{"formula": "Ag2Cu3(SeO3)4", "sg": "#2", "xc": "ML-r2SCAN shifted to the HSE06 gap", "threshold energy for direct absorption of 10 per micrometer [eV]": 3.29}
{"formula": "ordered Hg0.5Cd0.5Te", "sg": "#60", "xc": "ML-r2SCAN+rVV10 shifted to the HSE06 gap", "threshold energy for direct absorption of 10 per micrometer [eV]": 2.41}
{"formula": "NiAu2F8", "sg": "#124", "xc": "ML-r2SCAN shifted to the HSE06 gap", "threshold energy for direct absorption of 10 per micrometer [eV]": 4.86}
{"formula": "KCdZrF7", "sg": "#63", "xc": "ML-r2SCAN shifted to the HSE06 gap", "threshold energy for direct absorption of 10 per micrometer [eV]": 8.49}
{"formula": "InFeGe2O7", "sg": "#14", "xc": "ML-r2SCAN+U shifted to the HSE06 gap", "threshold energy for direct absorption of 10 per micrometer [eV]": 4.43}
{"formula": "V7S8", "sg": "P-1", "xc": "ML-r2SCAN shifted to the HSE06 gap", "threshold energy for direct absorption of 10 per micrometer [eV]": 1.20}
{"formula": "Mn2ZrSnO6", "sg": "#146", "xc": "ML-r2SCAN+U shifted to the HSE06 gap", "threshold energy for direct absorption of 10 per micrometer [eV]": 4.89}
{"formula": "Fr2HI", "sg": "#166", "xc": "ML-r2SCAN+rVV10 shifted to the HSE06 gap", "threshold energy for direct absorption of 10 per micrometer [eV]": 4.50}
{"formula": "Cu2Co(SO3)2Br2", "sg": "#58", "xc": "ML-r2SCAN+U shifted to the HSE06 gap", "threshold energy for direct absorption of 10 per micrometer [eV]": 3.69}
{"formula": "TlMgO(PO4)", "sg": "#15", "xc": "ML-r2SCAN shifted to the HSE06 gap", "threshold energy for direct absorption of 10 per micrometer [eV]": 4.84}
{"formula": "ScSb(P2O7)2", "sg": "#33", "xc": "ML-r2SCAN shifted to the HSE06 gap", "threshold energy for direct absorption of 10 per micrometer [eV]": 6.51}
{"formula": "NaGdIn2Br6", "sg": "C2", "xc": "ML-r2SCAN+rVV10 shifted to the HSE06 gap", "threshold energy for direct absorption of 10 per micrometer [eV]": 4.51}
{"formula": "KBa5In2SbO11", "sg": "#156", "xc": "ML-r2SCAN shifted to the HSE06 gap", "threshold energy for direct absorption of 10 per micrometer [eV]": 4.98}
{"formula": "InBrF2", "sg": "I41/amd", "xc": "ML-r2SCAN+rVV10 shifted to the HSE06 gap", "threshold energy for direct absorption of 10 per micrometer [eV]": 5.10}
{"formula": "FrBa2Zn3BiSb", "sg": "P1", "xc": "ML-r2SCAN+rVV10 shifted to the HSE06 gap", "threshold energy for direct absorption of 10 per micrometer [eV]": 1.39}
{"formula": "Rb2FeScF6", "sg": "#225", "xc": "ML-r2SCAN shifted to the HSE06 gap", "threshold energy for direct absorption of 10 per micrometer [eV]": 4.85}
{"formula": "C13H13BrNiN2O2", "sg": "#2", "xc": "ML-r2SCAN+rVV10 shifted to the HSE06 gap", "threshold energy for direct absorption of 10 per micrometer [eV]": 3.88}
{"formula": "Ba3V8Sn4H26C10O27", "sg": "#2", "xc": "ML-r2SCAN+rVV10 shifted to the HSE06 gap", "threshold energy for direct absorption of 10 per micrometer [eV]": 3.16}
{"formula": "NaInAsH", "sg": "#129", "xc": "ML-r2SCAN shifted to the HSE06 gap", "threshold energy for direct absorption of 10 per micrometer [eV]": 2.31}
{"formula": "K2AsS3", "sg": "C2/m", "xc": "ML-r2SCAN+rVV10 shifted to the HSE06 gap", "threshold energy for direct absorption of 10 per micrometer [eV]": 3.67}
{"formula": "MnPb2Br6", "sg": "#166", "xc": "ML-r2SCAN shifted to the HSE06 gap+SOC", "threshold energy for direct absorption of 10 per micrometer [eV]": 3.72}
{"formula": "CsLuNb2O7", "sg": "P4/mmm", "xc": "ML-r2SCAN+U shifted to the HSE06 gap", "threshold energy for direct absorption of 10 per micrometer [eV]": 4.93}
{"formula": "CuGaBr5", "sg": "#15", "xc": "ML-r2SCAN shifted to the HSE06 gap", "threshold energy for direct absorption of 10 per micrometer [eV]": 2.17}
{"formula": "Cs2NaTlAs2", "sg": "#72", "xc": "ML-r2SCAN shifted to the HSE06 gap+SOC", "threshold energy for direct absorption of 10 per micrometer [eV]": 1.64}